Surrogate-model predictions

## CaF2, interstitially diffusing Sn in the 0 charge state, fluorite-type
ML-r2SCAN results
energy barrier for diffusion (excluding formation): 0.81 eV

## B4 ZnO, complex of a single Be interstitial and the Zn monovacancy at nearest-neighbour separation
ML-HSE06 results
remark: shallow levels aren't counted
transition level above valence band (+1/0): 0.16 eV

## HfZrO4 in Pc, La_Hf-V_Zr complex, an ordered alloy
ML-estimated HSE06 results
complex binding energy with E_F at mid-gap: -0.12 eV

## 4H-SiC, Co on Si's site next to a vacancy of C
surrogate HSE06 results
neutral complex dissociation energy: 3.6 eV

## zinc-blende SiGe, arsenic on the silicon site paired with interstitial nitrogen, an ordered alloy
surrogate HSE06 results
binding energy (attraction positive) for As_Si(+1) + N_i(0) → As_Si–N_i(+1): 0.14 eV

## crystalline InGaZnO4, with Ga and Zn ordered in rows, Cd substituting for Ga directly beside a vacant O site
ML-predicted HSE06 results
remark: shallow levels aren't counted
position of the +1/-1 level above the VBM: 2.71 eV

## monoclinic ZrO2, N at a site normally held by O next to S substituting for O
ML-HSE06 results
binding energy of the -1 complex: 0.07 eV

## cubic BN, substitutional Zr on the B sublattice paired with interstitial O
ML-estimated HSE06 results
binding energy in the neutral charge state: 2.09 eV

## diamond cubic Si, Cu_i interstitial paired with interstitial N
ML-estimated HSE06 results
remark: shallow levels aren't counted
+1/0 level relative to the VBM: 0.14 eV

## wurtzite GaN, F on N's site next to interstitial Ni
ML-estimated HSE06 results
remark: shallow levels aren't counted
transition level for +3/+2 relative to the VBM: 0.38 eV

## wurtzite AlN, one Zr atom in place of a host Al atom next to the La-on-Al substitution
ML-estimated HSE06 results
remark: shallow levels aren't counted
+1/0 level below the conduction band minimum: 1.17 eV

## monoclinic HfO2 in P21/c, Cu_Hf-I_O pair
ML-HSE06 results
binding energy with the Fermi level at the conduction band's bottom: 1.44 eV

## rutile SnO2, V_O-C_i pair
ML-predicted HSE06 results
binding energy of the pair in charge state +6: -2.47 eV

## germanium, Bi_Ge substitution next to a copper atom at an interstitial site
ML-HSE06 results
pair binding energy at total charge 0: -0.04 eV

## orthorhombic Si2N2O, Nb_i carrying total charge +3
ML-predicted r2SCAN results
migration barrier: 1.11 eV

## cubic Sc2O3, Zr atom occupying a Sc site next to interstitial Li
surrogate HSE06 results
remark: shallow levels aren't counted
transition level above valence band (+2/0): 4.79 eV

## β-Si3N4, substitutional O on the N sublattice beside substitutional Mn on the Si sublattice
ML-HSE06 results
remark: shallow levels aren't counted
ε(+2/+1) referenced to the valence band edge: 0.12 eV

## Al2O3 in R-3c, migration of interstitial Cu, corundum, charge 0
surrogate r2SCAN results
activation energy for migration: 1.31 eV

## bixbyite In2O3 in Ia-3, nearest-neighbor pair of a Sc_In substitution and Hf at an In site
surrogate HSE06 results
pair binding energy at total charge +2: -0.15 eV

## cubic BAs, Si occupying one B site adjacent to the Sn-on-B substitution
ML-estimated HSE06 results
remark: shallow levels aren't counted
transition level above valence band (+1/0): 1.81 eV

## MgO in Fm-3m, substitutional Zn on the Mg sublattice beside As substituting for Mg
surrogate HSE06 results
binding energy with the Fermi level at the valence band's top: -0.72 eV

## alpha-quartz SiO2, nearest-neighbor pair of a Zn atom occupying a Si site and Li at a Si site
estimated HSE06 results
fixed-charge binding energy (q = 0): 3.36 eV

## tetragonal strontium titanate, complex formed by the vanadium interstitial and Si substituting for Sr
ML-estimated HSE06 results
remark: shallow levels aren't counted
transition level ε(+5/+4) measured from the VBM: 1.97 eV

## anatase TiO2, aluminum atom occupying a titanium site paired with barium on the titanium site
ML-HSE06 results
pair binding energy for a Fermi level at the host's own trapped hole's level: 0.4 eV